{"compound": "BaYCuTe2Se", "space_group": "Cmcm", "system": "temperature: 300", "method": "ML-r2SCAN+rVV10", "mean lattice thermal conductivity with one isotope of each element at 300 K by the Boltzmann equation in r2SCAN [W/(m K)]": 2.2}
{"compound": "Al12Ni3Bi2O24", "space_group": "P21212", "method": "ML-DFT-r2SCAN", "mean lattice thermal conductivity with one isotope of each element at 300 K by the Boltzmann equation in r2SCAN [W/(m K)]": 6}
{"compound": "ScTiMn19Ni3O29", "space_group": "C2/c", "system": "T/K = 300", "method": "ML-r2SCAN+U", "isotopically pure lattice thermal conductivity [W/(m K)]": 8}
{"compound": "Ba2SrTi2O7", "space_group": "Fmm2", "system": "temperature: 300", "method": "ML-DFT-r2SCAN", "mean lattice thermal conductivity with one isotope of each element at 300 K by the Boltzmann equation in r2SCAN [W/(m K)]": 4}
{"compound": "La2CrO2Se2", "space_group": "P-1", "system": "T/K = 300", "method": "ML-DFT-r2SCAN", "isotopically pure lattice thermal conductivity [W/(m K)]": 3}
{"compound": "KSb", "space_group": "P21/c", "method": "ML-DFT-r2SCAN", "mean lattice thermal conductivity with one isotope of each element at 300 K by the Boltzmann equation in r2SCAN [W/(m K)]": 0.6}
{"compound": "BeAl4Cd3Ga4Se16", "space_group": "P-1", "system": "T/K = 300", "method": "ML-DFT-r2SCAN", "isotopically pure lattice thermal conductivity [W/(m K)]": 2.9}
{"compound": "Ca2AlVN4", "space_group": "Pmn21", "system": "T/K = 300", "method": "ML-DFT-r2SCAN", "isotopically pure lattice thermal conductivity [W/(m K)]": 12}
{"compound": "Bi6TeO12", "space_group": "R-3", "system": "temperature: 300", "method": "ML-r2SCAN+rVV10", "mean lattice thermal conductivity with one isotope of each element at 300 K by the Boltzmann equation in r2SCAN [W/(m K)]": 2.5}
{"compound": "GeSb2S4", "space_group": "P42/nmc", "system": "T/K = 300", "method": "ML-r2SCAN+rVV10", "isotopically pure lattice thermal conductivity [W/(m K)]": 1.6}
{"compound": "MgCr2Se4", "space_group": "C222", "system": "temperature: 300", "method": "ML-DFT-r2SCAN", "mean lattice thermal conductivity with one isotope of each element at 300 K by the Boltzmann equation in r2SCAN [W/(m K)]": 9}
{"compound": "CoMnSc2O6", "space_group": "P21/c", "system": "T/K = 300", "method": "ML-r2SCAN+U", "isotopically pure lattice thermal conductivity [W/(m K)]": 4}
{"compound": "K2AgAlAs2", "space_group": "Ibam", "system": "temperature: 300", "method": "ML-r2SCAN+rVV10", "mean lattice thermal conductivity with one isotope of each element at 300 K by the Boltzmann equation in r2SCAN [W/(m K)]": 1.3}
{"compound": "calcium selenide (CaSe)", "space_group": "P-6m2", "system": "temperature: 300", "method": "ML-DFT-r2SCAN", "mean lattice thermal conductivity with one isotope of each element at 300 K by the Boltzmann equation in r2SCAN [W/(m K)]": 10}
{"compound": "CdZnAs4", "space_group": "F222", "method": "ML-DFT-r2SCAN", "mean lattice thermal conductivity with one isotope of each element at 300 K by the Boltzmann equation in r2SCAN [W/(m K)]": 4}
{"compound": "Cs5PbBi2P", "space_group": "P21/c", "method": "ML-r2SCAN+rVV10", "mean lattice thermal conductivity with one isotope of each element at 300 K by the Boltzmann equation in r2SCAN [W/(m K)]": 0.27}